Calculated results with some random noise added

Compound & Symmetry & Case & Method & Distance of the 0/-1 level below the conduction band [eV] \\
\hline
diamond cubic Si & Fd-3m & first-neighbour pair formed by S substituting for Si and a vacant Si site & approximate HSE06 & -0.38 \\